Calculated results with some random noise added

According to approximate r2SCAN meta-GGA, B migration by the interstitial mechanism in ZnS (space group F-43m) (zinc-blende, charge -1) has a migration barrier in all three dimensions of 1.37 eV. At the approximate r2SCAN meta-GGA level, Si_i diffusion in GaN (gallium nitride) (space group P6_3mc) (wurtzite, +2 charge state) (remark: In r2SCAN a form with the displaced host atom further from the guest, or the host further rearranged, lies up to 0.3 eV below the lowest compact form) shows a barrier to migration along the (0 0 1) plane of 1.28 eV.